Machine-learned estimates follow: all values approximate what the named method would give, and none is a calculation or measurement. Some random noise has been added.

[surrogate HSE06] The pair binding energy (energy of the isolated neutral defects minus that of the neutral pair) for Ba substituting for Ge in the first coordination shell of the Pt_Ge substitutional defect in germanium is 1.5 eV.
Modelling an extra Al atom between lattice sites attached to a vacancy with four S on neighbouring lattice sites in Si (remark: all defects neutral) with surrogate HSE06, one finds that the incremental interstitial binding energy is 0.9 eV.
Evaluating the pair dissociation energy (energy needed to split the neutral pair into isolated neutral defects) for the nearest-neighbour configuration of the Co_Ge substitutional defect and a single Zn atom replacing Ge in germanium with surrogate HSE06 gives about 0.09 eV.
[surrogate HSE06] The association energy (energy released on pairing, with all species neutral) for a single As atom replacing Ge immediately neighbouring O occupying one Ge site in SiGe is 0.4 eV.
Going by surrogate HSE06, the pair binding strength (energy by which the neutral pair lies below its separate neutral constituents) for the nearest-neighbour configuration of the Na_Si substitutional defect and the Cu_i defect in silicon should be 2.4 eV.
The binding energy obtained with surrogate HSE06 for germanium with a substitutional Be atom sitting right next to the vanadium-on-Ge substitution (remark: all defects neutral) is 0.2 eV.
If you need the pair dissociation energy (energy needed to split the neutral pair into isolated neutral defects) for Pt on a host lattice site and the H interstitial on neighbouring sites in Ge, surrogate HSE06 gives 1.6 eV.
Density functional theory with surrogate HSE06 puts the interstitial-to-cluster binding energy for Si (Fd-3m) containing the Fe_i defect attached to a cluster of one Sn substituted next to a vacancy (remark: all defects neutral) at 2.7 eV.
Surrogate HSE06 puts the binding energy (neutral pair relative to its separate neutral parts, positive if bound) for substitutional Fe directly beside Sb substituting for Ge in germanium at 1.5 eV.
In the case of Si (Fd-3m) with the Mo_i defect sitting right next to an extra vanadium atom between lattice sites, the pair dissociation energy (energy needed to split the neutral pair into isolated neutral defects) from surrogate HSE06 is 0.8 eV.
